Surrogate-model predictions

Task: estimate the ML-estimated HSE06 result for the Re_Al-Li_i pair in wurtzite AlN (P63mc) (remark: shallow levels aren't counted).
Answer: ε(+1/0) above the valence band maximum 3.77 eV

Q: What does surrogate HSE06 give for Be at a Sc site paired with Re on the Sc site in bixbyite Sc2O3 (remark: shallow levels aren't counted)?
A: The -2/-3 ionization level above the VBM is 5.53 eV.

Q: What does surrogate HSE06 give for one Sc atom in place of a host C atom paired with one N atom in place of a host C atom at nearest-neighbour distance in C (Fd-3m) (remark: shallow levels aren't counted)?
A: The energy of the -1/-2 transition above the valence band top is 5.15 eV.

Task: estimate the ML-estimated HSE06 result for Ba on Ga's site next to interstitial F in zinc-blende GaAs (remark: shallow levels aren't counted).
Answer: location of ε(+1/0) above the valence band edge 0 eV

Task: estimate the surrogate HSE06 result for a complex of one Co atom in an interstitial position and substitutional La on the Hf site at nearest-neighbour separation in HfO2 (Pca21) (remark: shallow levels aren't counted).
Answer: transition level for -1/-2 relative to the VBM 5.13 eV

Q: What does ML-HSE06 give for P on the W sublattice as a nearest neighbour of As occupying one W site in bulk 2H-WS2 (remark: shallow levels aren't counted)?
A: The -1/-2 level, VBM-referenced is 0.74 eV.

Task: estimate the estimated HSE06 result for Fe on Al's site next to Zn on Al's site in α-Al2O3 (remark: shallow levels aren't counted).
Answer: (-2/-3) level measured from the valence band maximum 7.93 eV

Q: What does surrogate HSE06 give for gallium in place of one carbon atom beside a B_Si substitution in 4H-SiC (P63mc) (remark: shallow levels aren't counted)?
A: The E(-1/-2) − E_VBM is 2.35 eV.

Task: estimate the estimated HSE06 result for the Ba-on-In substitution and a single W atom replacing In side by side in crystalline InGaZnO4, with Ga and Zn ordered in rows (remark: shallow levels aren't counted).
Answer: position of the +2/+1 level above the VBM 2.43 eV

Task: estimate the ML-HSE06 result for Ti on the Ge site paired with a vacant O site in quartz-type GeO2 (remark: shallow levels aren't counted).
Answer: (+2/0) level measured from the valence band maximum 2.98 eV

Task: estimate the ML-estimated HSE06 result for Na on B's site next to Nb on B's site in c-BN (remark: shallow levels aren't counted).
Answer: transition level above valence band (0/-1) 4.05 eV

Q: What does ML-HSE06 give for substitutional Mg on the Ti site and the Cu interstitial on neighbouring sites in tetragonal SrTiO3 (remark: shallow levels aren't counted)?
A: The thermodynamic +2/0 level above the valence band is 0.64 eV.